None of the values below was calculated or measured; each is a machine-learned estimate of what the named method would yield. Some random noise has been added.

Result for Al at a site normally held by Si at the junction of YSi (CrB type) and SiGe(100) (remark: an idealized interface), ML-predicted r2SCAN level, interfacial segregation energy: -0.4 eV.
Here the relaxed work of adhesion for the Cr(110)/FeB-type TiB(210) junction incorporating F at 0.17 monolayer coverage (remark: this method has passed no lab check, and failed one on pairs that react) is given by ML-predicted r2SCAN+rVV10 as 3.2 J/m2.
Next is Ge on Zn's site next to interstitial Ti in ZnTe (F-43m), where ML-predicted HSE06 puts the binding energy Eb (positive = bound) for neutral pair from neutral constituents at about 1.6 eV.
When the complex formed by a Ni-for-Ti substitution and a Cl-for-O substitution in anatase TiO2 (I4_1/amd, No. 141) is treated with ML-predicted HSE06, the binding energy (positive if they attract) (between neutral defects) is about 4.2 eV.
The ML-predicted r2SCAN+rVV10 number for the relaxed separation work of an interface holding 13.4 atoms of S per square nanometre between RuAl(110) and rock salt-type TiC(001) (remark: this method has passed no lab check, and failed one on pairs that react) is 2.3 J/m2.
As for one Al atom in an interstitial position added to a dopant-vacancy complex of composition S2V in diamond-cubic Ge (Fd-3m), the capture energy (drop in energy on adding one neutral interstitial to the neutral cluster) with ML-predicted HSE06 comes out at about 4.17 eV.
[ML-predicted HSE06] The binding energy (positive if they attract) (between neutral defects) for a S-for-Si substitution neighboring a Co-for-Si substitution in zinc-blende SiGe (No. 216, atomically ordered alloy) is 2.1 eV.
Evaluating the interfacial segregation energy (energy at the preferred interface site, taking the semiconductor interior as zero) for the YRh/Si(111) interface with a single P atom replacing Si (remark: an idealized interface) with ML-predicted r2SCAN gives about -0.9 eV.
For Al(111) on TiSi2(010) (C49 type) with Si at 0.72 monolayer coverage trapped beneath the film (remark: not checked against measurements), the ML-predicted r2SCAN interfacial work of separation (both surfaces relaxed, impurity retained by the one that binds it more strongly) is 1.4 J/m2.
Density functional theory with ML-predicted HSE06 puts the binding energy Eb for neutral pair from neutral constituents (isolated defects minus complex) for Cd on Ge's site next to interstitial O in zinc-blende SiGe (F-43m, an ordered alloy) at 0.9 eV.
Result for Hf on Si's site next to interstitial Fe in beta-Si3N4 (P63/m), ML-predicted HSE06 level, Eb for neutral defects (isolated defects minus complex): 0.81 eV.
